La1 N1 O7 Si2 in I4/m, (101) slab / ML-r2SCAN+U / predicted surface band gap: 2.9 eV
Ba2 Fr4 Ge3 Sb6 in I4/mmm, (001) slab / ML-r2SCAN+rVV10 / predicted surface band gap: 0.8 eV
BaAgScSe3 in P21/m, (001) surface / ML-r2SCAN+rVV10 / predicted surface band gap: 0.9 eV
Sb4(P2Te6)3 in P21/c, (100) surface / ML-r2SCAN+rVV10 / predicted surface band gap: 0.9 eV
Si3O4 in Pbam, (100) surface / ML-r2SCAN meta-GGA / predicted surface band gap: 2.4 eV
Si2GeAuSN2O in P21/c, (011) surface / ML-r2SCAN meta-GGA / predicted surface band gap: 0.9 eV
β-Cu₂As₂O₇, (101̄) slab / ML-r2SCAN meta-GGA / predicted surface band gap: 1.1 eV
C24H38N2O4 in P-1, (111) surface / ML-r2SCAN meta-GGA / predicted surface band gap: 3.8 eV
WN2 in P63/mmc, (10-10) surface / ML-r2SCAN meta-GGA / predicted surface band gap: 0.1 eV
K2MnCl6 in P63mc, (10-10) surface / ML-r2SCAN+U / predicted surface band gap: 1.3 eV
Al2 Ba1 N2 O3 Si1 in P2₁2₁2₁, (011) slab / ML-r2SCAN meta-GGA / predicted surface band gap: 2.7 eV
strontium magnesium beryllium antimonide Sr₃Mg₂Be₂Sb₄ in P3̄m1, (101̄2) slab / ML-r2SCAN meta-GGA / predicted surface band gap: 0.5 eV
rubidium tin oxide Rb₂SnO₃ in Cmcm, (010) slab / ML-r2SCAN meta-GGA / predicted surface band gap: 2.8 eV
Ba2HgS3 in Cc, (010) surface / ML-r2SCAN+rVV10 / predicted surface band gap: 1.7 eV
As2 K2 Mg4 Si1 in I4/mmm, (100) slab / ML-r2SCAN meta-GGA / predicted surface band gap: 0.6 eV
strontium aluminum selenide Sr₃Al₂Se₆ in C2/c, (001) slab / ML-r2SCAN+rVV10 / predicted surface band gap: 2.8 eV
B1 Co1 F11 I1 Na1 in Pc, (010) slab / ML-r2SCAN+U / predicted surface band gap: 2.3 eV
C₄H₁₄CdCl₄N₂ in P2₁/c, (010) slab / ML-r2SCAN+rVV10 / predicted surface band gap: 4.1 eV
Pd2HfO6 in Pnnm, (100) surface / ML-r2SCAN+U / predicted surface band gap: 0.3 eV
Hf(TeO3)2 in P21/c, (001) surface / ML-r2SCAN meta-GGA / predicted surface band gap: 3.8 eV
lithium mercury chloride Li₂HgCl₄ in I4/mmm, (101) slab / ML-r2SCAN+rVV10 / predicted surface band gap: 2.5 eV
calcium oxide CaO₂ in C2/c, (201) slab / ML-r2SCAN meta-GGA / predicted surface band gap: 3.4 eV
Mg2 Se2 Te1 Zn1 in Cmc2₁, (310) slab / ML-r2SCAN+rVV10 / predicted surface band gap: 2.6 eV
radium zinc fluoride RaZnF₄ in I4₁/a, (112) slab / ML-r2SCAN meta-GGA / predicted surface band gap: 5.1 eV
CsSc(NH2)4 in P4/n, (100) surface / ML-r2SCAN+rVV10 / predicted surface band gap: 3.4 eV
Hg3 Se2 Sn4 Sr1 Te6 in Pnma, (001) slab / ML-r2SCAN+rVV10 / predicted surface band gap: 0.7 eV
cadmium phosphide CdP₂ in Pna2₁, (110) slab / ML-r2SCAN meta-GGA / predicted surface band gap: 1.5 eV
Cu1 Ho2 O14 Po2 Se2 in P1̄, (010) slab / ML-r2SCAN meta-GGA (remark: 4f levels left out) / predicted surface band gap: 1.6 eV
O5 Pb8 Se5 Sr2 in Aea2, (100) slab / ML-r2SCAN+rVV10 / predicted surface band gap: 1.4 eV
Ac1 F1 Se1 in P6₃/mmc, (0001) slab / ML-r2SCAN meta-GGA / predicted surface band gap: 2.2 eV
Ga1 Sb1 Se1 Zn1 in R3m, (112̄0) slab / ML-r2SCAN+rVV10 / predicted surface band gap: 0.7 eV
Ra3Ge2O7 in I4/mmm, (112) surface / ML-r2SCAN meta-GGA / predicted surface band gap: 0.8 eV